ML estimates (not simulated directly)

We ran ML-HSE06 on the point defect Cl_O in KLi₃GeO₄ (space group P1̄) (remark: further charges may be stable) and found that its (+/0) defect level above the top of the valence band is 4.27 eV. When interstitial H in Ba2Ge (space group Pnma) is calculated with ML-r2SCAN with HSE06 band edges (remark: further charges may be stable), the (+/0) defect level above the top of the valence band is 0.27 eV. When W on Sm's site in LiSmW2O8 (space group I-4) is calculated with ML-r2SCAN with HSE06 band edges (remark: further charges may be stable; 4f levels left out), the (+/0) defect level above the top of the valence band is 3.79 eV. We ran ML-DD-RSH-CAM on the point defect Au_Al in spinel ZnAl₂S₄ (remark: further charges may be stable) and found that its (+/0) defect level above the top of the valence band is 0.81 eV. When the point defect Te_Mn in Mn₄TeS₃ (space group Pmn2₁) is calculated with ML-DD-RSH-CAM (remark: further charges may be stable), the (+/0) defect level above the top of the valence band is 1.19 eV. We ran ML-r2SCAN with HSE06 band edges on interstitial H in Ba2MgWO6 (space group Fm-3m) (remark: further charges may be stable) and found that its (+/0) defect level above the top of the valence band is 3.66 eV. When Zr on Ac's site in AcLuI2Cl2F2 (space group P312) is calculated with ML-r2SCAN with HSE06 band edges (remark: further charges may be stable), the (+/0) defect level above the top of the valence band is 2.58 eV. We ran ML-HSE06 on N on O's site in BaZnTe2O7 (space group Ama2) (remark: further charges may be stable) and found that its (+/0) defect level above the top of the valence band is 1.58 eV. When the point defect N_O in HgZn₂O₃ (space group R3̄m) is calculated with ML-HSE06 (remark: further charges may be stable), the (+/0) defect level above the top of the valence band is 0.53 eV. When the point defect Pᵢ in GaGeSiP (space group R3m) is calculated with ML-r2SCAN with HSE06 band edges (remark: further charges may be stable), the (+/0) defect level above the top of the valence band is 0.38 eV. When F on O's site in CaSc2TiO6 (space group R3) is calculated with ML-HSE06 (remark: further charges may be stable), the (+/0) defect level above the top of the valence band is 4.15 eV. We ran ML-DD-RSH-CAM on the point defect F_Se in In₂Se₃ (space group C2/m) (remark: further charges may be stable) and found that its (+/0) defect level above the top of the valence band is 1.20 eV. When C on O's site in Mg3ZnO4 (space group Cm) is calculated with ML-r2SCAN with HSE06 band edges (remark: further charges may be stable), the (+/0) defect level above the top of the valence band is 2.01 eV. We ran ML-r2SCAN+rVV10 with HSE06 band edges on As vacancy in Ga8As7P (space group F-43m) (remark: further charges may be stable) and found that its (+/0) defect level above the top of the valence band is 0.85 eV. We ran ML-HSE06 on the point defect Hᵢ in Hf₃ZrS₈ (space group R3̄m) (remark: further charges may be stable) and found that its (+/0) defect level above the top of the valence band is 1.69 eV. When the point defect Br_S in IrS₂ (space group Pnma) is calculated with ML-HSE06 (remark: further charges may be stable), the (+/0) defect level above the top of the valence band is 1.07 eV.